Estimates for ideal, clean interfaces

* I41/a BaWO4(001)/I-42d MgGeP2(001) junction: ML-estimated r2SCAN+rVV10 work of separation (WoS) 0.8 J/m2
* Pmmn Cu3Ge(001)/Pnma NiSi(011) junction: ML-estimated r2SCAN+rVV10 work of separation (WoS) 2.4 J/m2
* P63mc CdBr2(0001) [4H polytype] on I4/mmm Pr2O2Te(101): ML-estimated r2SCAN+rVV10 work of separation (WoS) 0.3 J/m2
* Pm-3n V3Ge(110)/Cmcm CaAg(001) junction: ML-estimated r2SCAN+rVV10 work of separation (WoS) 2.3 J/m2
* Pnnm NiSb2(010)/P-3m1 BaMg2As2(0001) junction: ML-estimated r2SCAN+rVV10 (remark: this method failed a lab check: work of separation) work of separation (WoS) 0.8 J/m2
* Pm-3m YPt3(111)/R-3m Bi4Se3(0001) junction: ML-estimated r2SCAN+rVV10 work of separation (WoS) 1.7 J/m2
* interface between Ca(001) and baddeleyite-structured ZrO2(111): ML-estimated r2SCAN+rVV10 (remark: this method failed a lab check: a work of adhesion's change between two substrates) interfacial cleavage energy 1.1 J/m2
* Fm-3m BaSe(100)/P-31m SrSb2O6(10-12) junction: ML-estimated r2SCAN+rVV10 work of separation (WoS) 0.7 J/m2
* P-3m1 La2O2S(0001)/Fm-3m NiO(100) junction: ML-estimated r2SCAN+rVV10 work of separation (WoS) 0.9 J/m2
* interface between Sr(001) and Ta2O5(100): ML-estimated r2SCAN+rVV10 (remark: this method failed a lab check: a work of adhesion's change between two substrates) interfacial cleavage energy 1.3 J/m2
* interface between Li(110) and MgO(001): ML-estimated r2SCAN+rVV10 (remark: this method failed a lab check: a work of adhesion's change between two substrates) interfacial cleavage energy 0.8 J/m2
* Pmmn RuB2(001) on P6/mmm ThNi2(0001): ML-estimated r2SCAN+rVV10 work of separation (WoS) 4.8 J/m2
* Pm-3m VIr3(100)/P-3m1 PtSe2(0001) junction: ML-estimated r2SCAN+rVV10 work of separation (WoS) 2.3 J/m2
* R-3 NiTiO3(0001) on P-3m1 MgAl2C2(0001): ML-estimated r2SCAN+rVV10 work of separation (WoS) 1.6 J/m2
* Pm-3m PdCu3(100)/Fm-3m Cs2TeBr6(100) junction: ML-estimated r2SCAN+rVV10 (remark: this method failed a lab check: work of separation) work of separation (WoS) 0.4 J/m2
* Pnnm CuSe2(001)/Cmcm YGe(001) junction: ML-estimated r2SCAN+rVV10 work of separation (WoS) 2.2 J/m2
* P4/nmm CuMnAs(001) on Fm-3m Au(100): ML-estimated r2SCAN+rVV10 work of separation (WoS) 3.1 J/m2
* R-3m BaSiF6(10-10)/I-42d SiO2(001) junction: ML-estimated r2SCAN+rVV10 work of separation (WoS) 0.8 J/m2
* interface between Al(111) and graphite-structured C(0001): ML-estimated r2SCAN+rVV10 (remark: this method failed its lab check) interfacial cleavage energy 0.2 J/m2
* Pnma TiB(210)/Pm-3m TbZn(100) junction: ML-estimated r2SCAN+rVV10 work of separation (WoS) 3.1 J/m2
* I4/mmm Sr2ZnN2(001) on P-62m CaP(10-10): ML-estimated r2SCAN+rVV10 work of separation (WoS) 0.8 J/m2
* P4/nmm SrTiN2(001) on Cmcm InPO4(011): ML-estimated r2SCAN+rVV10 work of separation (WoS) 1.4 J/m2
* I-4 Zr3Te(100)/P4/nmm LaCuOS(001) junction: ML-estimated r2SCAN+rVV10 (remark: this method failed a lab check: work of separation) work of separation (WoS) 3 J/m2
* Pnma HfSi(110)/Pnma SrRuO3(010) junction: ML-estimated r2SCAN+rVV10 work of separation (WoS) 3.5 J/m2
* Fm-3m Ir(111)/I-42d CuInS2(110) junction: ML-estimated r2SCAN+rVV10 (remark: this method failed a lab check: work of separation) work of separation (WoS) 1.9 J/m2
* interface between Ca(001) and IrO2(101): ML-estimated r2SCAN+rVV10 (remark: this method has passed no lab check, and failed one on pairs that react) interfacial cleavage energy 3.7 J/m2
* P4/mmm TaRu(101)/Fm-3m Au(110) junction: ML-estimated r2SCAN+rVV10 work of separation (WoS) 3.3 J/m2
* P4/nmm BaHCl(101) on C2/c CaAl4O7(100): ML-estimated r2SCAN+rVV10 work of separation (WoS) 0.6 J/m2
* Fm-3m ZrB12(111)/R-3c NaNO3(0001) junction: ML-estimated r2SCAN+rVV10 (remark: this method failed a lab check: work of separation) work of separation (WoS) 1.6 J/m2
* interface between Y(0001) and B-terminated TaB2(0001): ML-estimated r2SCAN+rVV10 (remark: this method has passed no lab check, and failed one on pairs that react) interfacial cleavage energy 4.3 J/m2
* R-3m La2GeI2(0001)/Cmc21 Sr2Nb2O7(010) junction: ML-estimated r2SCAN+rVV10 work of separation (WoS) 0.3 J/m2
* Cmcm ScGe2(010)/P21/c ZnAs2(100) junction: ML-estimated r2SCAN+rVV10 (remark: this method failed a lab check: work of separation) work of separation (WoS) 1.2 J/m2